Output of a DFT surrogate for real and hypothetical materials (not simulated directly):

Within ML-HSE06 with spin–orbit coupling, the interface of InP0.625Sb0.375 with In0.5Ga0.5As on InP(001) (remark: this method failed a lab check) is found to have an electron barrier from the first layer into the second of -0.27 eV. Within ML-HSE06 with spin–orbit coupling, the interface of In0.3125Al0.6875As0.25P0.75 with germanium on AlAs0.8125P0.1875(001) (remark: this method failed a lab check) is found to have an electron barrier from the first layer into the second of 0.01 eV. AlP/MgSe on InP(001) was studied in ML-HSE06 with spin–orbit coupling (remark: this method failed a lab check), where its electron barrier from the first layer into the second equals 0.63 eV. Within ML-HSE06 with spin–orbit coupling, In0.625Al0.375As/Al0.875Ga0.125As0.25Sb0.75 on CdSe(001) (remark: this method failed a lab check) is found to have an electron barrier from the first layer into the second of 0.79 eV. Within ML-HSE06 with spin–orbit coupling, the interface of Hg0.6875Cd0.3125Te with Hg0.125Mg0.875Te on CdTe(001) (remark: this method failed a lab check) is found to have an electron barrier from the first layer into the second of 1.43 eV. the interface of In0.25Al0.75As with aluminum nitride on InP(001) was studied in ML-HSE06 with spin–orbit coupling (remark: this method failed a lab check), where its electron barrier from the first layer into the second equals 0.55 eV. Within ML-HSE06 with spin–orbit coupling, the interface of In0.3125Al0.6875Sb with AlAs0.4375Sb0.5625 on GaSb(001) (remark: this method failed a lab check) is found to have an electron barrier from the first layer into the second of -0.31 eV. the interface of Si0.84375Ge0.15625 with Ge0.9375Sn0.0625 on Si0.5Ge0.5(001) was studied in ML-HSE06 with spin–orbit coupling (remark: this method failed a lab check), where its electron barrier from the first layer into the second equals 0.50 eV. Within ML-HSE06 with spin–orbit coupling, the interface of Al0.125Ga0.875As with Hg0.3125Zn0.6875Se on ZnSe(110) (remark: this method failed a lab check) is found to have an electron barrier from the first layer into the second of -0.57 eV. the interface of In0.25Al0.4375Ga0.3125As with Zn0.125Cd0.25Mg0.625Se on GaSb(001) was studied in ML-HSE06 with spin–orbit coupling (remark: this method failed a lab check), where its electron barrier from the first layer into the second equals 0.32 eV. the interface of In0.5Ga0.5As with In0.75Al0.125Ga0.125As0.875P0.125 on InAs(001) was studied in ML-HSE06 with spin–orbit coupling (remark: this method failed a lab check), where its electron barrier from the first layer into the second equals 0.12 eV. Within ML-HSE06 with spin–orbit coupling, In0.75Al0.25P/In0.125Ga0.875As0.6875Sb0.3125 on GaAs(001) (remark: this method failed a lab check) is found to have an electron barrier from the first layer into the second of -0.24 eV. the interface of In0.3125Ga0.6875As with In0.25Ga0.75P0.5Sb0.5 on GaAs(001) was studied in ML-HSE06 with spin–orbit coupling (remark: this method failed a lab check), where its electron barrier from the first layer into the second equals 0.52 eV. the interface of In0.375Ga0.625As0.375P0.625 with Al0.6875Ga0.3125As on AlAs0.4375Sb0.5625(001) was studied in ML-HSE06 with spin–orbit coupling (remark: this method failed a lab check), where its electron barrier from the first layer into the second equals 0.40 eV. the interface of InAs0.8125Sb0.1875 with AlAs0.0625Sb0.9375 on InAs0.75Sb0.25(001) was studied in ML-HSE06 with spin–orbit coupling (remark: this method failed a lab check), where its electron barrier from the first layer into the second equals 1.37 eV. the interface of zinc oxide with In0.125Al0.375Ga0.5N on GaN(0001) was studied in ML-HSE06 with spin–orbit coupling (remark: this method failed a lab check), where its electron barrier from the first layer into the second equals 0.41 eV.